Surrogate-model predictions

Formula, Space group, Case, Method, Remark, Result
HfO2, Pca21, Ca on Hf's site next to P on Hf's site, surrogate HSE06, shallow levels aren't counted, (-/3-) level relative to the valence band maximum 4.57 eV
bixbyite In2O3, Ia-3, "W on In's site next to interstitial vanadium (V, which isn't a vacancy)", surrogate HSE06, -, complex binding energy for (W_In–vanadiumᵢ)[5+] from W_In[3+] + vanadiumᵢ[2+] (positive = bound) -1.94 eV
BAs, F-43m, "Mn migration by the vacancy mechanism, zinc-blende, on B's site, paired with a vacancy of B, charge -2", ML-HSE06, -, migration barrier 3.53 eV
alpha-Al2O3, R-3c, Fe on Al's site next to W on Al's site, surrogate HSE06, shallow levels aren't counted, (-/2-) level's depth below the conduction band minimum 1.37 eV
molybdenite (MoS₂), P6₃/mmc, Cl_S-W_Mo pair, surrogate HSE06, shallow levels aren't counted, (+/0) level relative to the valence band maximum 0.82 eV
ZnTe, F4̄3m, V_Zn-Liᵢ pair, surrogate HSE06, shallow levels aren't counted, (0/-) level relative to the valence band maximum 0.07 eV
C, Fd-3m, "Sb migration by the interstitial mechanism, diamond-cubic, charge -1", ML-estimated HSE06, -, migration barrier 5.98 eV
CuAu-I ordered InGaAs2, P-4m2, "Ag on In's site next to Ba on Ga's site, an ordered alloy", ML-estimated HSE06, -, complex binding energy for (Ag_In–Ba_Ga)[-] from Ag_In[-] + Ba_Ga[0] (positive = bound) 0.56 eV
rutile GeO₂, P4₂/mnm, Cᵢ-Hᵢ pair, ML-HSE06, shallow levels aren't counted, (2+/+) level relative to the valence band maximum 1.84 eV
InGaZnO₄, P2/m, "Al_In-La_Zn pair, chemically ordered alloy", estimated HSE06, -, complex binding energy for (Al_In–La_Zn)[+] from Al_In[0] + La_Zn[+] (positive = bound) 0.23 eV
monoclinic ZrO₂, -, C_O-Feᵢ pair, ML-HSE06, -, complex binding energy for (C_O–Feᵢ)[8+] from C_O[6+] + Feᵢ[2+] (positive = bound) -1.36 eV
alpha-quartz SiO₂, P3₂21, Cu_Si-Sc_Si pair, ML-estimated HSE06, -, complex binding energy for neutral defects (positive = bound) 1.46 eV
wurtzite GaN, -, Cd_Ga-Cᵢ pair, ML-HSE06, shallow levels aren't counted, (0/-) level relative to the valence band maximum 2.47 eV
zinc-blende InP, F-43m, Al on In's site next to interstitial N, ML-estimated HSE06, -, complex binding energy for neutral defects (positive = bound) 0.41 eV
HfZrO4, Pc, "Zn on Hf's site next to interstitial C, an ordered alloy", surrogate HSE06, shallow levels aren't counted, (-/2-) level's depth below the conduction band minimum 1.89 eV
Ge-I, -, Liᵢ-Liᵢ pair, ML-estimated HSE06, -, complex binding energy for (Liᵢ–Liᵢ)[2+] from Liᵢ[+] + Liᵢ[+] (positive = bound) -0.24 eV
SiC, P6₃mc, "interstitial He diffusion, 4H, 2+ charge state", ML-predicted r²SCAN, -, migration barrier 2.09 eV
monoclinic Ga₂O₃, -, Mo_Ga-Hᵢ pair, ML-HSE06, shallow levels aren't counted, (4+/3+) level relative to the valence band maximum 1.08 eV
diamond cubic Si, Fd3̄m, P_Si-Cuᵢ pair, ML-predicted HSE06, shallow levels aren't counted, (2+/+) level relative to the valence band maximum 0.53 eV
zircon-type HfSiO₄, -, Na_Si-Ti_Hf pair, ML-estimated HSE06, shallow levels aren't counted, (2+/+) level relative to the valence band maximum 0.31 eV
rutile SnO₂, -, Ca replacing Sn paired with interstitial vanadium, ML-HSE06, shallow levels aren't counted, (2+/+) level relative to the valence band maximum 0.25 eV
cubic Y2O3, Ia-3, Na on Y's site next to interstitial O, ML-HSE06, shallow levels aren't counted, (0/-) level relative to the valence band maximum 1.46 eV
tetragonal SrTiO3, I4/mcm, Mo on Sr's site next to a vacancy of O, ML-estimated HSE06, -, complex binding energy for (Mo_Sr–V_O)[3+] from Mo_Sr[+] + V_O[2+] (positive = bound) 0.08 eV
h-BN, P6₃/mmc, Al_B-Zr_B pair, estimated HSE06, -, complex binding energy for E_F = E_v + E_g/2 (positive = bound) 0.29 eV